LaNi2Ga2 [I4/mmm] | ML-r2SCAN meta-GGA | enthalpy of formation -0.55 eV/atom
Mg3Mo2O9 [P21/m], (101) surface | ML-RPBE | DFT-RPBE adsorption energy E_ads of H 0.45 eV